# Estimates from a network trained on simulations for known or invented materials (not simulated directly)

- In2Tc2O7 (Cmcm): ML-r2SCAN meta-GGA estimated slope of Eg versus the natural logarithm of volume -1.69 eV
- rock-salt PaAs: ML-r2SCAN meta-GGA imaginary dielectric function ε2 (interband only) at 1.25 eV 12.3
- (0 1 0)-oriented MgSnSbP surface (Cc): ML-r²SCAN+rVV10 direction-averaged surface stress (tensile positive) 0.55 N/m
- Tl3CdW2O9 (P-3m1): ML-r2SCAN meta-GGA DFT+SOC formation energy -1.65 eV/atom